Estimates, from a fitted model

Table. ML-estimated ε_∞.
Pb3CuF14: 2.56
MnNiLa2S6: 9.7
FeAl2S4 (No. 227): 6.2
NaMgAlBN3: 3.35
La2Si3Te6S3: 7.3
TaI5: 6.6
B0.99Cr0.01N: 4.06
W3Fe2O8: 5.7